Properties predicted by machine learning for materials that may not exist (not calculations):

1. titanium indium germanide TiInGe4 in No. 11: ML-DFT-r2SCAN L* value 81.8